Estimated by a model fitted to DFT

{"formula": "AlN", "sg": "P63mc", "case": "Ge migration by the interstitial mechanism, wurtzite, charge +2", "xc": "ML-estimated r²SCAN", "migration barrier [eV]": 0.99}
{"formula": "Sc₂O₃", "sg": "Ia-3, #206", "case": "S interstitial migration, bixbyite, q=-2", "xc": "ML-predicted r²SCAN", "migration barrier [eV]": 1.9}
{"formula": "ZnTe", "sg": "F-43m, #216", "case": "Al interstitial migration, zinc-blende, q=-1", "xc": "ML-HSE", "migration barrier [eV]": 1}
{"formula": "GaP", "sg": "F-43m, #216", "case": "Pd interstitial migration, zinc-blende, q=0", "xc": "surrogate r²SCAN", "migration barrier [eV]": 0.48}
{"formula": "TiO₂", "sg": "I4₁/amd, #141", "case": "diffusion of the Ta_Ti-Va_Ti complex, anatase, q=-3", "xc": "ML-estimated r²SCAN", "migration barrier [eV]": 2.77}
{"formula": "Al₂O₃", "sg": "C2/m, #12", "case": "Ta interstitial migration, θ-phase, q=+2", "xc": "ML-estimated r²SCAN", "migration barrier [eV]": 1.6}
{"formula": "ZrO₂", "sg": "P2₁/c, #14", "case": "Ge interstitial migration, monoclinic, q=+2", "xc": "surrogate r²SCAN", "migration barrier [eV]": 2.96}
{"formula": "GeO₂", "sg": "P4₂/mnm, #136", "case": "Cr interstitial migration, rutile, q=+2", "xc": "estimated r²SCAN", "migration barrier [eV]": 0.88}
{"formula": "MgO", "sg": "Fm-3m, #225", "case": "diffusion of the Nb_Mg-Va_Mg complex, rock-salt, q=+1", "xc": "ML-HSE", "migration barrier [eV]": 3.46}
{"formula": "SiO2", "sg": "P3221", "case": "C migration by the interstitial mechanism, α-quartz, charge -2", "xc": "surrogate r²SCAN", "migration barrier [eV]": 2.08}
{"formula": "Si", "sg": "Fd-3m, #227", "case": "diffusion of the Ru_Si-Va_Si complex, diamond-cubic, q=0", "xc": "estimated r²SCAN", "migration barrier [eV]": 1.78}
{"formula": "SiC", "sg": "F-43m, #216", "case": "W interstitial migration, 3C, q=0", "xc": "surrogate r²SCAN", "migration barrier [eV]": 2.13}
{"formula": "GaAs", "sg": "F-43m, #216", "case": "diffusion of the O_As-Va_As complex, zinc-blende, q=+2", "xc": "ML-r²SCAN", "migration barrier [eV]": 2.46}
{"formula": "InGaAs₂", "sg": "P-4m2, #115", "case": "Ni interstitial migration, ordered zinc-blende, q=+2", "xc": "ML-estimated r²SCAN", "migration barrier [eV]": 0.53}
{"formula": "In₂O₃", "sg": "Ia-3, #206", "case": "Ni interstitial migration, bixbyite, q=0", "xc": "estimated r²SCAN", "migration barrier [eV]": 0.99}
{"formula": "Y₃Al₅O₁₂", "sg": "Ia-3d, #230", "case": "Co interstitial migration, garnet, q=+1", "xc": "ML-predicted HSE", "migration barrier [eV]": 0.73}
{"formula": "GaSb", "sg": "F-43m, #216", "case": "W interstitial migration, zinc-blende, q=0", "xc": "estimated r²SCAN", "migration barrier [eV]": 1.14}
{"formula": "Y₂O₃", "sg": "Ia-3, #206", "case": "diffusion of the Te_O-Va_O complex, bixbyite, q=+2", "xc": "ML-estimated HSE", "migration barrier [eV]": 2.42}
{"formula": "ZnSe", "sg": "F-43m", "case": "Mn migration by the interstitial mechanism, zinc-blende, charge +2", "xc": "ML-estimated r²SCAN", "migration barrier [eV]": 0.54}
{"formula": "YF₃", "sg": "Pnma, #62", "case": "diffusion of the Te_F-Va_F complex, orthorhombic, q=0", "xc": "ML-predicted r²SCAN", "migration barrier [eV]": 1.67}
{"formula": "C", "sg": "Fd-3m, #227", "case": "Mo interstitial migration, diamond-cubic, q=+2", "xc": "surrogate r²SCAN", "migration barrier [eV]": 3.13}
{"formula": "WSe₂", "sg": "P6₃/mmc, #194", "case": "Zr interstitial migration, bulk 2H, q=+2", "xc": "ML-estimated r²SCAN", "migration barrier [eV]": 1.72}
{"formula": "ZnS", "sg": "F-43m, #216", "case": "diffusion of the Re_Zn-Va_Zn complex, zinc-blende, q=-2", "xc": "surrogate HSE", "migration barrier [eV]": 1.71}
{"formula": "Ge", "sg": "Fd-3m, #227", "case": "diffusion of the Sr_Ge-Va_Ge complex, diamond-cubic, q=+2", "xc": "ML-estimated r²SCAN", "migration barrier [eV]": 1.81}
{"formula": "CdTe", "sg": "F-43m, #216", "case": "Cr interstitial migration, zinc-blende, q=+2", "xc": "ML-estimated r²SCAN", "migration barrier [eV]": 0.63}
{"formula": "ZnO", "sg": "P6₃mc, #186", "case": "diffusion of the Fe_Zn-Va_Zn complex, wurtzite, q=-1", "xc": "surrogate r²SCAN", "migration barrier [eV]": 1.13}
{"formula": "Ru", "sg": "P6₃/mmc, #194", "case": "diffusion of the W_Ru-Va_Ru complex, hcp", "xc": "ML-predicted r²SCAN", "migration barrier [eV]": 2.49}
{"formula": "YOF", "sg": "R-3m, #166", "case": "W interstitial migration, rhombohedral, q=+3", "xc": "estimated r²SCAN", "migration barrier [eV]": 1.9}
{"formula": "BAs", "sg": "F-43m, #216", "case": "diffusion of the K_B-Va_B complex, zinc-blende, q=+1", "xc": "ML-estimated r²SCAN", "migration barrier [eV]": 3.56}
{"formula": "W", "sg": "Im-3m, #229", "case": "diffusion of the B_W-Va_W complex, bcc", "xc": "estimated r²SCAN", "migration barrier [eV]": 1.85}
{"formula": "GaN", "sg": "P63mc", "case": "Te migration by the vacancy mechanism, wurtzite, on N's site, paired with a vacancy of N, charge +2", "xc": "ML-predicted r²SCAN", "migration barrier [eV]": 4.34}
{"formula": "Ga₂O₃", "sg": "C2/m, #12", "case": "diffusion of the N_O-Va_O complex, β-phase, q=+3", "xc": "surrogate r²SCAN", "migration barrier [eV]": 1.78}